To the reader: each result here is what a machine-learned model estimates the named functional would give, not a calculation or measurement. Some random noise has been added.

With exchange and correlation described by surrogate r2SCAN, the interface segregation energy for VGe<sub>2</sub> on Si(100) with S substituting for Si at the interface (remark: an idealized interface) is -2.6 eV.
In surrogate r2SCAN, the minimum segregation energy (interface minus semiconductor interior, at the most favourable site) associated with an interstitial Ru atom at the plane of contact between Ir<sub>2</sub>Si and SiGe(100) (remark: an idealized interface) is about -2.3 eV.
This section concerns the TiIr/Si(100) interface with the Sn_Si substitutional defect (remark: an idealized interface), whose interface segregation energy in surrogate r2SCAN is -0.3 eV.
For the best-site segregation energy (interface minus semiconductor interior) for an interstitial O atom at an interface site in the amorphous Y<sub>0.8</sub>Sr<sub>0.2</sub>O<sub>1.4</sub>/Si(100) stack (remark: an idealized interface; a learned potential made the glass), the surrogate r2SCAN value is -1.03 eV.
Checked the surrogate r2SCAN solute segregation energy (energy with the dopant at its preferred interface site less that with it in the semiconductor) for one Sn atom in place of a host Si atom at the Si(100) face beneath a layer of VIr (remark: an idealized interface) and got -0.02 eV.
Within surrogate r2SCAN, the bulk-to-interface transfer energy (dopant energy at the best interface site minus that in the semiconductor) for substitutional Bi at an interface site in the amorphous Al<sub>2</sub>Hf<sub>2</sub>O<sub>7</sub>/Si(100) stack (remark: an idealized interface; a learned potential made the glass) comes to about -0.15 eV.
